Estimated by a model fitted to DFT

1. 4H-carborundum, Sc_Si–O_Si complex: surrogate HSE06 (remark: shallow levels aren't counted) transition level above valence band (+1/0) 1.04 eV
2. monoclinic HfO2 in P21/c, Te on O's site next to Ti on Hf's site: ML-predicted HSE06 binding energy (positive if they attract) (between neutral defects) 1.09 eV